Surrogate-model predictions

| Compound | Method | Remark | Work of separation [J/m²] |
|---|---|---|---|
| Mo(110)/ZrSi(210) (FeB type) interface | estimated r2SCAN+rVV10 | this method has passed no lab check, and failed one on pairs that react | 4.3 |
| P4/mmm MnPt(001) on Im-3m Li(100) | estimated r2SCAN+rVV10 | - | 2.76 |
| SrZrO₃(001) (Pnma) on RbCl(110) (Fm-3m) | estimated r2SCAN+rVV10 | - | 0.55 |
| Cu₃Au(111) (Pm-3m) on YNi₂(111) (Fd-3m) | estimated r2SCAN+rVV10 | - | 3.63 |
| Al(111) on YB2(10−11) (aluminium diboride structure) | estimated r2SCAN+rVV10 | this method has passed no lab check, and failed one on pairs that react | 2.36 |
| IrSi(011) (Pnma) on Nb₅Te₄(110) (I4/m) | estimated r2SCAN+rVV10 | - | 1.39 |
| V₃Sb(110) (Pm-3n) on CaCrO₄(101) (I4₁/amd) | estimated r2SCAN+rVV10 | this method failed a lab check: work of separation | 2.9 |
| F-43m SiC(100) on R-3c LaAlO3(01-12) | estimated r2SCAN+rVV10 | - | 2.05 |
| Pt₂Si(112) (I4/mmm) on Fe₃O₄(100) (Fd-3m) | estimated r2SCAN+rVV10 | - | 1.85 |
| Ba₃As₁₄(010) (P2₁/c) on HgCdO₂(100) (C2/m) | estimated r2SCAN+rVV10 | - | 0.54 |
| SnO₂(100) (P4₂/mnm) on GaGeTe(0001) (R-3m) | estimated r2SCAN+rVV10 | - | 0.31 |
| CuBS₂(101) (I-42d) on SiO₂(001) (P4₁2₁2) | estimated r2SCAN+rVV10 | - | 1.49 |
| HfN(100) (Fm-3m) on Co(100) (Fm-3m) | estimated r2SCAN+rVV10 | - | 3.17 |
| V₃Sn(100) (Pm-3n) on Nb₅Ge₃(110) (I4/mcm) | estimated r2SCAN+rVV10 | - | 4.04 |
| Fm-3m Pt(100) on P-3m1 AgScSe2(10-10) | estimated r2SCAN+rVV10 | this method failed a lab check: work of separation | 2.34 |
| Au(001)/TiB(210) (FeB type) interface | estimated r2SCAN+rVV10 | this method has passed no lab check, and failed one on pairs that react | 3.22 |